AuNi3Ge2 [P6_3/mmc] by ML-r2SCAN meta-GGA -> modulus of rigidity (G) 37.9 GPa